ML estimates for known or invented materials

amorphous Ge₀.₃Te₀.₃As₀.₂₁Se₀.₁₉ | ML-r²SCAN+rVV10 (remark: a learned potential made the glass) | material density: 4.99 g cm⁻³
NdSc₄Ga₃Sn₃ [Pm3̄m, no. 221] | ML-DFT-r2SCAN | electrical resistivity at 300 K: 42.0 μΩ-cm
C₁₂H₂₀N₁₂Na₂CuO₁₈ [P1̄, no. 2] | ML-DFT-HSE06 | estimated E_gap: 3.96 eV
SrIr₆Ge₄ [P6̄m2, no. 187] | ML-DFT-r2SCAN | intraband plasma frequency: 3.08 eV
fluorite-structured SrF₂(110) covered by Ni(111) | ML-r²SCAN+rVV10 (remark: this method failed a lab check) | separation work: 0.54 J m-2
NaAs₃Mo₂O₁₄ [R32, no. 155], (101̄0)-oriented surface | ML-DFT-r2SCAN | ionization potential: 8.39 eV
Ba₃Lu₂H₂O₅ [I4/mmm, no. 139] | ML-DFT-r2SCAN | effective mass of a hole (m*h): 1.85 m0
Pmmn RuB₂(001)/Pmmm KAcO₂(010) | ML-r²SCAN+rVV10 (remark: this method failed a lab check) | ideal work of separation (W_sep): 1.11 J m-2
ZrMnTc2Bi [P-31m] | ML-DFT-r2SCAN | intraband plasma frequency: 2.98 eV
CuCrIrO₆ [P3̄1c, no. 163] | ML-DFT-r2SCAN | estimated E_gap: 0.00 eV
amorphous Hf75Si22La3 oxide | ML-r²SCAN+rVV10 (remark: a learned potential made the glass) | material density: 7.76 g cm⁻³
SrWO₄ [I4₁/amd, no. 141] | ML-DFT-r2SCAN | low-frequency dielectric constant: 6.50
ordered Ba₀.₅Sr₀.₅PbS₂ [C2/c, no. 15] | ML-r²SCAN+rVV10 | shear elastic modulus: 27.0 GPa
Zn₄Si [I4₁/amd, no. 141] | ML-DFT-r2SCAN | estimated E_gap: 0.00 eV
stannite-type CuZn₂GaS₄, Fe incorporated on the Zn sublattice (Fe_Zn) | ML-DFT-HSE06 (remark: further charges may be stable) | transition level ε(1+/0) measured from the VBM: 0.29 eV
Na₂TlYF₈ [P4₁2₁2, no. 92] | ML-DFT-r2SCAN (remark: without LO-TO splitting) | maximum zone-center phonon frequency (no LO-TO splitting): 492 cm-1
BaAl₄O₇ [Pmn2₁, no. 31], Si incorporated on the Al sublattice (Si_Al) | ML-DFT-HSE06 (remark: further charges may be stable) | transition level ε(0/1-) measured from the VBM: 5.90 eV
CsFeBr₄ [Pnma, no. 62], (101)-oriented surface, from the bulk band edges | ML-DFT-HSE06 | ionization potential: 7.41 eV
Mn3Co4Si [Im-3m], neutral Co vacancy, Co-rich | ML-DFT-r2SCAN | E_form: 1.98 eV
monolayer InSe on Pd(111) | ML-r²SCAN+rVV10 with HSE06 band edges (remark: this method failed a lab check) | Schottky barrier Φn: 0.65 eV
TbInSiO₅ [P1̄, no. 2], Tb–Si antisite pair, charge: 0 | ML-DFT-r2SCAN | formation energy of a pair of neighbouring anti-site defects: 4.38 eV
film of Al on amorphous SiO₂ | ML-DFT-r2SCAN (remark: a learned potential made the glass) | work of separation W_sep without relaxation: 0.86 J m-2
amorphous Hf₀.₅Al₀.₂₅Si₀.₁₄Ti₀.₁₁Ox | ML-r²SCAN with HSE06's shift (remark: a learned potential made the glass; this method failed a lab check) | estimated optical band gap (Tauc): 4.38 eV
amorphous W₀.₆₉Co₀.₃₁ | ML-DFT-r2SCAN (remark: a learned potential made the glass; the modulus is about 15% above a fully relaxed glass's) | Young's modulus of elasticity: 211 GPa